Machine-learning estimates, not calculations

Calculations on Re(0001) on top of NbO(110) (niobium monoxide type) with ML-estimated r2SCAN+rVV10 (remark: this method has passed no lab check, and failed one on pairs that react) yield an ideal work of separation of 3.58 J m-2.

With ML-estimated r2SCAN+rVV10, we obtain for Pnma BaCu<sub>2</sub>Se<sub>2</sub>(100) on top of Fm-3m SrS(100) an ideal work of separation of 1.02 J m-2.